ML estimates (not simulated directly):

ScUS3 (space group Cmcm, No. 63), absolute temperature 300 K by ML-DFT-r2SCAN → thermal diffusivity due to phonons 2.47 mm²/s